Estimates from a network trained on simulations for known or invented materials:

orthorhombic Mo2CoB2 (Immm)
functional: ML-r²SCAN, quasi-harmonic to first order
average linear CTE at 300 K (r2SCAN): 5.7 ppm/°C

triclinic C10H20N4O4Se (P-1)
functional: ML-r²SCAN+rVV10
B_0: 14.8 GPa

orthorhombic La4Ni3Zn (Pmm2), (111) surface
functional: ML-r2SCAN meta-GGA
surface energy σ: 0.83 J/m²

orthorhombic Nb3Ir5 (Amm2)
functional: ML-r2SCAN meta-GGA
predicted electronic band gap: 0.00 eV

a-SiO2/(Ac,Ti)O_x/a-HfO2 (Ac:Ti = 50:50 in the interlayer)
functional: ML-r2SCAN meta-GGA
remark: a learned potential made the glass; this method failed a lab check; the HfO2 is largely crystalline
ΔV_th: -0.376 V

monoclinic KBa4SrB5O13 (P2_1/c)
functional: ML-r2SCAN meta-GGA
elastic shear modulus: 28.3 GPa

K6Rb2SnAs14O4 (P-3)
functional: ML-GW (G₀W₀@HSE06)
predicted electronic band gap: 2.73 eV

amorphous Te40Ti35La25 oxide
functional: ML-r²SCAN+rVV10
remark: a learned potential made the glass
E_form: -2.54 eV per atom